Machine-learning estimates.

NaRb4AuO4 (space group C2/m); ML-r2SCAN; hole density-of-states effective mass: 8.9 m₀
KNiISe6 (space group #149); ML-r2SCAN; strongest IR peak position: 190 1/cm